Machine-learning estimates, not calculations

{"compound": "cubic Cu2O", "space_group": "Pn-3m, cubic", "system": "defect pair of Mn substituting for Cu and Si substituting for Cu", "method": "surrogate DFT-HSE06", "association energy (positive if bound) for Fermi level at the valence band maximum [eV]": -0.59}
{"compound": "rutile GeO2", "space_group": "P42/mnm", "system": "Ga on Ge's site next to Ga on Ge's site", "method": "ML-predicted DFT-HSE06", "association energy (positive if bound) for neutral pair from neutral constituents [eV]": 0.65}
{"compound": "Si", "system": "defect pair of a substitutional Cr atom and a substitutional Sb atom", "method": "ML-DFT-HSE06", "association energy (positive if bound) for Fermi level at the conduction band minimum [eV]": 0.37}
{"compound": "AlAs", "system": "defect pair of C substituting for As and N substituting for As", "method": "surrogate DFT-HSE06", "association energy (positive if bound) for (C_As-N_As)^- from C_As^- + N_As^0 [eV]": -0.18}
{"compound": "m-HfO2", "system": "defect pair of interstitial Cu and interstitial Fe", "method": "ML-predicted DFT-HSE06", "association energy (positive if bound) for (Cu_i-Fe_i)^2+ from Cu_i^+ + Fe_i^+ [eV]": 0.11}
{"compound": "cubic BN", "space_group": "F-43m, cubic", "system": "defect pair of Ti substituting for B and interstitial Mn", "method": "estimated DFT-HSE06", "association energy (positive if bound) for (Ti_B-Mn_i)^2+ from Ti_B^+ + Mn_i^+ [eV]": 0.18}
{"compound": "θ-Al2O3", "space_group": "C2/m, monoclinic", "system": "defect pair of C substituting for O and S substituting for O", "method": "surrogate DFT-HSE06", "association energy (positive if bound) for (C_O-S_O)^4+ from C_O^4+ + S_O^0 [eV]": 1.39}
{"compound": "AlN", "system": "defect pair of Nb substituting for Al and Zr substituting for Al", "method": "ML-DFT-HSE06", "association energy (positive if bound) for (Nb_Al-Zr_Al)^2+ from Nb_Al^+ + Zr_Al^+ [eV]": -0.23}
{"compound": "monoclinic ZrO2", "space_group": "P21/c", "system": "Si on Zr's site next to W on Zr's site", "method": "surrogate DFT-HSE06", "association energy (positive if bound) for (Si_Zr-W_Zr)^2+ from Si_Zr^0 + W_Zr^2+ [eV]": 0.68}
{"compound": "beta-Ga2O3", "space_group": "C2/m", "system": "Sc on Ga's site next to interstitial N", "method": "estimated DFT-HSE06", "association energy (positive if bound) for Fermi level at the conduction band minimum [eV]": 0.41}
{"compound": "bixbyite In2O3", "system": "defect pair of Re substituting for In and Zn substituting for In", "method": "ML-estimated DFT-HSE06", "association energy (positive if bound) for (Re_In-Zn_In)^+ from Re_In^2+ + Zn_In^- [eV]": 0.98}
{"compound": "GaSb", "system": "defect pair of La substituting for Ga and Li substituting for Ga", "method": "estimated DFT-HSE06", "association energy (positive if bound) for (La_Ga-Li_Ga)^2- from La_Ga^0 + Li_Ga^2- [eV]": 0.07}
{"compound": "C", "space_group": "Fd-3m", "system": "interstitial Co next to interstitial K", "method": "ML-predicted DFT-HSE06", "association energy (positive if bound) for (Co_i-K_i)^0 from Co_i^- + K_i^+ [eV]": 1.99}
{"compound": "alpha-quartz SiO2", "space_group": "P3221, trigonal", "system": "defect pair of Ag substituting for Si and interstitial K", "method": "ML-DFT-HSE06", "association energy (positive if bound) for neutral pair from neutral constituents [eV]": 7.9}
{"compound": "GaN", "system": "defect pair of Hf substituting for Ga and Re substituting for Ga", "method": "ML-estimated DFT-HSE06", "association energy (positive if bound) for (Hf_Ga-Re_Ga)^3+ from Hf_Ga^+ + Re_Ga^2+ [eV]": -0.75}
{"compound": "zinc-blende GaAs", "space_group": "F-43m", "system": "Zr on Ga's site next to interstitial Mn", "method": "estimated DFT-HSE06", "association energy (positive if bound) for (Zr_Ga-Mn_i)^2+ from Zr_Ga^+ + Mn_i^+ [eV]": -0.06}
{"compound": "4H-SiC", "system": "defect pair of Te substituting for Si and interstitial N", "method": "ML-estimated DFT-HSE06", "association energy (positive if bound) for (Te_Si-N_i)^+ from Te_Si^2+ + N_i^- [eV]": 1.41}
{"compound": "α-SnO", "system": "defect pair of Cl substituting for O and Nb substituting for Sn", "method": "ML-DFT-HSE06", "association energy (positive if bound) for (Cl_O-Nb_Sn)^2+ from Cl_O^+ + Nb_Sn^+ [eV]": -0.27}
{"compound": "rhombohedral LaAlO3", "space_group": "R-3c", "system": "Ca on La's site next to Re on Al's site", "method": "ML-estimated DFT-HSE06", "association energy (positive if bound) for (Ca_La-Re_Al)^2+ from Ca_La^- + Re_Al^3+ [eV]": 0.56}
{"compound": "C-type Y2O3", "system": "defect pair of B substituting for Y and Se substituting for O", "method": "estimated DFT-HSE06", "association energy (positive if bound) for (B_Y-Se_O)^2+ from B_Y^0 + Se_O^2+ [eV]": 2.24}
{"compound": "ZnSe", "system": "defect pair of Al substituting for Zn and Zr substituting for Zn", "method": "estimated DFT-HSE06", "association energy (positive if bound) for Fermi level at the conduction band minimum [eV]": 0.15}
{"compound": "ZnO", "system": "defect pair of Mo substituting for Zn and Zr substituting for Zn", "method": "estimated DFT-HSE06", "association energy (positive if bound) for (Mo_Zn-Zr_Zn)^4+ from Mo_Zn^2+ + Zr_Zn^2+ [eV]": -1.65}
{"compound": "InP", "system": "defect pair of Ga substituting for P and interstitial Fe", "method": "ML-predicted DFT-HSE06", "association energy (positive if bound) for Fermi level at the conduction band minimum [eV]": 0.62}
{"compound": "ceria (CeO2)", "space_group": "Fm-3m", "system": "Mo on Ce's site next to Zr on Ce's site", "method": "surrogate DFT-HSE06", "association energy (positive if bound) for (Mo_Ce-Zr_Ce)^2- from Mo_Ce^2- + Zr_Ce^0 [eV]": 0.21}
{"compound": "tetragonal SrTiO3", "space_group": "I4/mcm, tetragonal", "system": "defect pair of Ge substituting for Ti and W substituting for Ti", "method": "ML-DFT-HSE06", "association energy (positive if bound) for (Ge_Ti-W_Ti)^2+ from Ge_Ti^0 + W_Ti^2+ [eV]": -0.04}
{"compound": "Si2N2O", "space_group": "Cmc21", "system": "Sn on Si's site next to interstitial Ni", "method": "ML-DFT-HSE06", "association energy (positive if bound) for neutral pair from neutral constituents [eV]": 0.61}
{"compound": "Ge", "system": "defect pair of a substitutional Ga atom and a substitutional Se atom", "method": "ML-estimated DFT-HSE06", "association energy (positive if bound) for Fermi level in the middle of the gap [eV]": 0.94}
{"compound": "C-type Sc2O3", "system": "defect pair of La substituting for Sc and Si substituting for Sc", "method": "estimated DFT-HSE06", "association energy (positive if bound) for Fermi level in the middle of the gap [eV]": 0.42}